Estimates for ideal, clean interfaces

Cmcm YGe(010) on P63/mmc Li3As(10-10)
functional: ML-predicted r2SCAN+rVV10
remark: this method failed a lab check: work of separation
W_sep: 0.98 J/m2